Machine-learning estimates for known or invented materials

When the (10-11) surface of Ca2Ag12Al5 (R-3m) is calculated with an ML model of the study of adsorption in HSE06+D4 (starting from r2SCAN's structures), the adsorption energy of sulfur from HSE06 with the D4 dispersion correction is -2.2 eV.
We ran ML-DFT (r2SCAN) on a Zn₃Au₄Ge₄(121) slab (Immm, #71) and found that its r2SCAN-calculated adsorption energy E_ads for H₂O is -0.5 eV.
We ran ML-RPBE on an Y₅Ir₃(101) slab (P4/ncc, #130) and found that its E_ad of C using RPBE is 1.8 eV.
We ran an ML model of the study of adsorption in HSE06+D4 (starting from r2SCAN's structures) on the (110) surface of Hf5S4 (I4/m) and found that its ΔE_ads(CH₃) at the HSE06-D4 level is 0.2 eV.
When a MgY₃Ni₄(0001) slab (R3̄m, #166) is calculated with ML-RPBE, the *OH adsorption energy ΔE from RPBE is -1.7 eV.
When a Tb₃CuSiSe₇(101̄0) slab (P6₃, #173) is calculated with ML-RPBE, the *OH adsorption energy ΔE from RPBE is 0.2 eV.
We ran an ML model of the study of adsorption in HSE06+D4 (starting from r2SCAN's structures) on a CaLa₂Rh(101̄2) slab (P6₃/mmc, #194) and found that its adsorption energy of hydrogen from HSE06 with the D4 dispersion correction is -0.9 eV.
We ran ML-RPBE on a HfAl₄C₄(0001) slab (P3̄m1, #164) and found that its *OH adsorption energy ΔE from RPBE is 0.2 eV.
When the (211) surface of Ce4Si3 (I-43d) is calculated with an ML model of the study of adsorption in HSE06+D4 (starting from r2SCAN's structures), the adsorption energy of carbon from HSE06 with the D4 dispersion correction is 1.5 eV.
When a NbCr₄Ga(100) slab (F4̄3m, #216) is calculated with ML-DFT (r2SCAN), the r2SCAN-calculated adsorption energy E_ads for CH₃ is -0.4 eV.
When a K₂Gd₃TlCu₆As₆(301) slab (I4/m, #87) is calculated with ML-RPBE, the E_ad of H using RPBE is -0.3 eV.
When a Ti₂Si(101) slab (I4/mcm, #140) is calculated with ML-BEEF-vdW, on RPBE's structures, the adsorption energy ΔE_S calculated with the BEEF-vdW functional is -3.1 eV.